Surrogate-model predictions

- P63/mmc V2AlC(0001) on Pm-3m TaIr3(111): ML-predicted r2SCAN+rVV10 work of separation W_sep 6.81 J m⁻²
- rhombohedral LiNbO3(11-20)/trigonal CaMg2Bi2(10-11) interface: ML-predicted r2SCAN+rVV10 work of separation W_sep 0.99 J m⁻²
- cubic Nb(100)/cubic Mo(110) interface: ML-predicted r2SCAN+rVV10 work of separation W_sep 4.76 J m⁻²
- P-3m1 CaMg2As2(0001) on Fm-3m PbSe(111): ML-predicted r2SCAN+rVV10 work of separation W_sep 0.78 J m⁻²
- orthorhombic ScAlN2(100) [wurtzite (11-20)]/rhombohedral RbErO2(0001) interface: ML-predicted r2SCAN+rVV10 work of separation W_sep 0.44 J m⁻²
- Pm-3m VTc(100) on C2/m Zn2V2O7(110): ML-predicted r2SCAN+rVV10 (remark: this method failed a lab check: work of separation) work of separation W_sep 3.19 J m⁻²
- P63/mmc Co(10-10) on Pm-3m Ca3SnO(100): ML-predicted r2SCAN+rVV10 (remark: this method failed a lab check: work of separation) work of separation W_sep 1.4 J m⁻²
- cubic SrO(100)/cubic BaF2(111) interface: ML-predicted r2SCAN+rVV10 work of separation W_sep 0.6 J m⁻²
- Pnma CaH2(100) on I-42d SiO2(001): ML-predicted r2SCAN+rVV10 work of separation W_sep 2.19 J m⁻²
- orthorhombic Zr3AlN(001)/tetragonal Pd4Se(100) interface: ML-predicted r2SCAN+rVV10 work of separation W_sep 4.72 J m⁻²
- orthorhombic YSi(010)/cubic Y2C3(110) interface: ML-predicted r2SCAN+rVV10 work of separation W_sep 1.93 J m⁻²
- P4132 Ta3Al2C(100) on Cmcm TiSi2(001): ML-predicted r2SCAN+rVV10 work of separation W_sep 3.6 J m⁻²
- I4/mcm Pt3Ge(101) on Fm-3m NaCl(100): ML-predicted r2SCAN+rVV10 (remark: this method failed a lab check: work of separation) work of separation W_sep 0.44 J m⁻²
- rhombohedral NiS(10-11)/orthorhombic Pd2B(010) interface: ML-predicted r2SCAN+rVV10 work of separation W_sep 1.73 J m⁻²
- tetragonal Mn2Au(001)/tetragonal Ta4N5(001) interface: ML-predicted r2SCAN+rVV10 work of separation W_sep 2.92 J m⁻²
- orthorhombic Hf3AlN(001)/orthorhombic NiSb2(010) interface: ML-predicted r2SCAN+rVV10 work of separation W_sep 2 J m⁻²
- rhombohedral Bi3Se4(0001)/monoclinic ZrS3(001) interface: ML-predicted r2SCAN+rVV10 (remark: this method failed a lab check: work of separation) work of separation W_sep 0.3 J m⁻²
- cubic K(111)/tetragonal Y2BiO2(001) interface: ML-predicted r2SCAN+rVV10 work of separation W_sep 1.29 J m⁻²
- Pm-3m NbO(100) on Pmn21 Ag3PS4(100): ML-predicted r2SCAN+rVV10 (remark: this method failed a lab check: work of separation) work of separation W_sep 2.46 J m⁻²
- cubic Li3Sb(111)/cubic Li2Te(111) interface: ML-predicted r2SCAN+rVV10 work of separation W_sep 0.82 J m⁻²
- cubic Li(110)/hexagonal Tc(0001) interface: ML-predicted r2SCAN+rVV10 work of separation W_sep 2.3 J m⁻²
- orthorhombic Pd3B(001)/tetragonal MnPd(001) interface: ML-predicted r2SCAN+rVV10 work of separation W_sep 3.37 J m⁻²
- I-43d Y2C3(100) on Pm-3m ErMg(100): ML-predicted r2SCAN+rVV10 work of separation W_sep 2.66 J m⁻²
- hexagonal Dy(10-10)/HfO2(010) [Pbca] interface: ML-predicted r2SCAN+rVV10 (remark: this method failed a lab check: work of separation) work of separation W_sep 2.42 J m⁻²
- cubic Na(110)/cubic PtP2(110) interface: ML-predicted r2SCAN+rVV10 (remark: this method failed a lab check: work of separation) work of separation W_sep 1.48 J m⁻²
- Pm-3m FeRh(100) on I-42m Cu2WS4(001): ML-predicted r2SCAN+rVV10 (remark: this method failed a lab check: work of separation) work of separation W_sep 1.74 J m⁻²
- monoclinic CuAl(11-2)/tetragonal Ta3B2(110) interface: ML-predicted r2SCAN+rVV10 work of separation W_sep 4.12 J m⁻²
- cubic LaPb3(100)/tetragonal W2B(001) interface: ML-predicted r2SCAN+rVV10 work of separation W_sep 2.6 J m⁻²
- orthorhombic SrRuO3(010)/cubic VN(100) interface: ML-predicted r2SCAN+rVV10 work of separation W_sep 4.24 J m⁻²
- TiSi2(010) [Cmcm]/cubic V3Si(100) interface: ML-predicted r2SCAN+rVV10 work of separation W_sep 3.9 J m⁻²
- Pm-3m TbHg(110) on P-6m2 MoP(10-10): ML-predicted r2SCAN+rVV10 work of separation W_sep 2.77 J m⁻²
- tetragonal AgInSe2(110)/rhombohedral KTbS2(10-14) interface: ML-predicted r2SCAN+rVV10 work of separation W_sep 0.49 J m⁻²